# Values estimated by a neural network for real and hypothetical materials (not simulated directly)

Within ML-r²SCAN+rVV10, amorphous Te72La23B5 oxide (remark: a learned potential made the glass) is found to have a formation energy per atom of -1.75 eV/atom.
Within ML-r2SCAN meta-GGA, NbGaO3 [Pca21, #29] is found to have a shear modulus G of 33.9 GPa.
Sr2Ca3La10Y7Te22 [C2/m] was studied in ML-r²SCAN+rVV10, where its estimated band gap equals 0.00 eV.
Lu3Sn in contact with amorphous HfO2 was studied in ML-r2SCAN meta-GGA (remark: a learned potential made the glass; this method failed a lab check), where its effective work function (EWF) equals 3.29 eV.
Within ML-r²SCAN+rVV10 with HSE06 band edges, the anatase-type TiO2 (001)–Zr (0001) interface is found to have an n-SBH of 0.02 eV.
Mg2BaLi2Si2 [R-3m, #166] was studied in ML-DFT (PBEsol), where its resistivity ρ at 300 K equals 75 micro-ohm cm.
Within ML-r²SCAN+rVV10, the (103) surface of SrMg2Bi2 [I4/mmm] is found to have a surface energy σ of 0.47 J m⁻².
amorphous Hf46Al43Si11 oxide was studied in ML-r²SCAN+rVV10 (remark: a learned potential made the glass), where its Young modulus equals 143 GPa.
AlMgCuCl6 [P-31c, #163] was studied in ML-r²SCAN+U, where its E_f equals -1.65 eV/atom.
Within ML-HSE06 hybrid DFT, GeNb2Te4 [P2/m, #10] is found to have an estimated band gap of 0.00 eV.
amorphous Hf71Ti11Zr9Ge9 oxide was studied in ML-r²SCAN+rVV10 (remark: a learned potential made the glass), where its formation energy per atom equals -3.50 eV/atom.
Within ML-DFT (PBEsol), the (100) surface of SrZnSe2 [I4/mmm] is found to have a surface energy σ of 0.40 J m⁻².
RuNi5Cr2 [Immm, #71] was studied in ML-r2SCAN meta-GGA, where its Drude plasma frequency equals 3.90 eV.
Within ML-HSE06 + SOC, the GaAs0.8125P0.1875–Al0.1875Ga0.8125As0.875P0.125 heterointerface grown on InP(110) (remark: this method failed a lab check) is found to have a conduction-band edge of Al0.1875Ga0.8125As0.875P0.125 above that of GaAs0.8125P0.1875 of 0.13 eV.
Within ML-r²SCAN+rVV10, the (100) facet of monteponite (cadmium oxide) is found to have a vacuum work function of 4.71 eV.
An interstitial hydrogen atom (H(i)) in double perovskite PtZnLa2O6 (in the growth regime where the defect forms most readily) was studied in ML-r²SCAN with HSE06 band edges (remark: further charges may be stable), where its defect formation enthalpy with the Fermi energy at midgap equals 1.42 eV.
Within ML-r²SCAN+rVV10 with HSE06 band edges, the ilmenite-type CaSnO3 (0001)/ZnSiAs2 (100) interface, lattice match 4 is found to have a valence-band edge of CaSnO3 above that of ZnSiAs2 of -1.48 eV.
Pm-3m CoAl(110) on P3221 SiO2(10-10) was studied in ML-r²SCAN+rVV10 with HSE06 band edges (remark: this method failed a lab check), where its n-SBH equals 3.54 eV.
Within ML-r²SCAN+rVV10 with HSE06 band edges, the Ba3V2O8 (01-12)/KPrO2 (10-14) interface (remark: 4f levels left out) is found to have a valence-band edge of Ba3V2O8 above that of KPrO2 of -1.69 eV.
Within ML-r²SCAN+rVV10, Im-3m Nb(100) on I23 Bi12GeO20(100) (remark: this method failed a lab check) is found to have a W_sep of 3.70 J m⁻².
Within ML-r²SCAN+U, the (110) surface of NiIrNbO6 [P42nm] is found to have an E_vac − E_VBM of 6.42 eV.
Within ML-HSE06 + SOC, the Al0.375Ga0.625N–Mg0.1875Zn0.8125O heterointerface grown on Mg0.0625Zn0.9375O(0001) (remark: this method failed a lab check) is found to have a conduction-band edge of Mg0.1875Zn0.8125O above that of Al0.375Ga0.625N of -0.50 eV.
Sn5O25V6 [R-3, #148] was studied in ML-r2SCAN meta-GGA, where its estimated band gap equals 3.18 eV.
the Bi4O7 (100)/TiO2 (110) [P42/mnm] interface was studied in ML-r²SCAN+rVV10 with HSE06 band edges, where its valence-band edge of Bi4O7 above that of TiO2 equals 1.27 eV.
Li vacancy in CaLiBiSe3 [P21/m] was studied in ML-r²SCAN with HSE06 band edges (remark: further charges may be stable), where its ε(−1/0) − E_v equals 0.12 eV.
Within ML-r2SCAN meta-GGA, Al7Pt4Sc3 [C2/m, #12] is found to have a shear modulus G of 47.8 GPa.
crystalline Hf3NbC4 in contact with amorphous HfO2 was studied in ML-r2SCAN meta-GGA (remark: a learned potential made the glass), where its unrelaxed W_ad equals 1.91 J m⁻².
P0.46Zn0.3Si0.24O1.93 glass was studied in ML-r²SCAN+rVV10 (remark: a learned potential made the glass), where its formation energy per atom equals -2.40 eV/atom.
Fe4NiCdO8 [C2/c, #15] was studied in ML-r²SCAN+U, where its K_0 equals 178 GPa.
Within ML-r²SCAN+rVV10, TaCoTe4 (2L) (remark: this method failed a lab check) is found to have a work of separation W_sep of 0.357 J m⁻².
An antimony-for-selenium substitution (Sb(Se)) in TeSe2 [R-3m, #166] was studied in ML-r²SCAN+rVV10 with HSE06 band edges (remark: further charges may be stable), where its ε(0/+1) − E_v equals 0.25 eV.
Within ML-r2SCAN meta-GGA, a (110)-oriented triniobium aluminide surface [P42/n, #86] is found to have a vacuum work function of 4.07 eV.